Approximate values from a learned model for known or invented materials (not simulated directly)

Compound & Functional & Remark & ΔE$_f$ [eV/atom] \\
\hline
amorphous As52La48 oxide & ML-r2SCAN & a learned potential made the glass & -2.8 \\
amorphous Al44Si37Sr13Y6 oxynitride with 15% N & ML-r2SCAN & a learned potential made the glass & -2.8 \\